ML estimates for possibly hypothetical materials:

With ML-DFT (PBEsol), we obtain for Hf2KN4Ti (space group Ima2, #46) a crystal density of 8.0 g/cm^3.